Machine-learning estimates, not calculations

film of Pm-3m YMg(100) on P6_3/mmc Ti2AlN(0001)
functional: ML-r2SCAN+rVV10
work of separation: 2.96 J/m²

Fm-3m LaSb(100) on P63/mmc Zn(10-10)
functional: ML-r2SCAN+rVV10
work of separation: 1.12 J/m²